These calculated values have been blurred a little, so none is exact.

System: the Ga–vacancy pair moving on the Zn sublattice in zinc-blende ZnSe (F$\bar{4}$3m, q=-1); functional: approximate HSE; migration barrier (in all three dimensions): about 1.13 eV.
Approximate HSE puts the transition level above valence band (+1/0) for a vacancy of Ge next to interstitial H in zinc-blende SiGe (F-43m, an ordered alloy) (remark: v_Ge–H_i(+1) can rearrange into a lower defect; v_Ge–H_i(0) can rearrange into a lower defect; at or just beyond a band edge in HSE06) at about 0.5 eV.
Note that the approximate r²SCAN+rVV10 work of separation for a hexagonal TaB$_2$(0001)/trigonal La$_2$O$_2$Se(0001) junction (remark: this method failed a lab check: work of separation) is about 2.23 J/m².
System: Mg on Zn's site next to interstitial F in InGaZnO4 (P2/m, an ordered alloy) (remark: Mg_Zn–F_i can rearrange into a lower defect; F_i can rearrange into a lower defect); functional: approximate HSE; binding energy (positive if they attract) (Fermi level at the conduction band's bottom): about 0.60 eV.
Approximate r²SCAN segregation energy (from the interior of In0.5Ga0.5P) for tellurium sitting on arsenic or phosphorus sites where the In$_{0.5}$Ga$_{0.5}$P layer meets the underlying GaAs(001) (areal density 1.56 × 10¹⁴ cm⁻²): about 0.0 eV.
Modelling a complex of Cl substituting for C and P substituting for Si (ClC–PSi) in 4H-silicon carbide with approximate r²SCAN, one finds that the binding energy (positive if they attract) (Cl_C(+2) + P_Si(+1) → Cl_C–P_Si(+3)) is about -0.31 eV.
In the approximate HSE description of substitutional Se on Ge or Si sites at the Ge/Si(110) interface (areal density 1.59 × 10¹⁴ cm⁻²), the partition energy (inside Ge less inside Si) is -0.24 eV.
The transition level above valence band (+2/+1) for a complex of C substituting for Ga and the F interstitial ($\mathrm{C_{Ga}}$–$\mathrm{F_{i}}$) in α-gallium nitride (remark: C_Ga–F_i(+2) can rearrange into a lower defect; C_Ga–F_i can rearrange into a lower defect), according to approximate HSE, is 0.3 eV.
Turning to a complex of In substituting for Sn and N substituting for O (InSn–NO) in rutile tin dioxide (remark: at or just beyond a band edge in HSE06), the approximate HSE transition level above valence band (-1/-2) amounts to 2.68 eV.
When an orthorhombic Ba$_2$ZnSb$_2$(110)/trigonal La$_2$O$_3$(0001) heterostructure is treated with approximate r²SCAN+rVV10 with HSE06 band edges, the valence offset (film less substrate) is about 2.95 eV.
Density functional theory with approximate r²SCAN with HSE06 band edges puts the hole barrier for WSi2 on Si(001), with segregated Pd (remark: this method failed its lab check) at 0.6 eV.
Next is W migration by the vacancy mechanism in Al (Fm-3m, fcc, on Al's site, paired with a vacancy of Al), where approximate r²SCAN puts the solute-vacancy binding energy (positive if they attract) at 0.11 eV.
The approximate r²SCAN+rVV10 with HSE06 band edges data give the hole barrier for hexagonal TaSi$_2$(10$\bar{1}$0) on an orthorhombic CaZrO$_3$(001) substrate (remark: this method failed a lab check: a barrier's change between two metals on one substrate) as about 4.9 eV.
The binding energy (positive if they attract) (between neutral defects) for a complex of Mg substituting for Zn and a vacant O site (MgZn–VO) in monoclinic IGZO (P2/m, compositionally ordered alloy), according to approximate HSE, is -0.5 eV.
At the approximate r²SCAN level, the segregation energy (from the interior of Ge) for interstitial Li at the Ge/Si(001) interface (areal density 0.84 × 10¹⁴ cm⁻²) is about 0.0 eV.
For PtSeS on PtSe2 (remark: this method failed a lab check: barrier for holes), the approximate r²SCAN+rVV10 with HSE06 band edges hole barrier from the lower sheet into the upper is 0.87 eV.
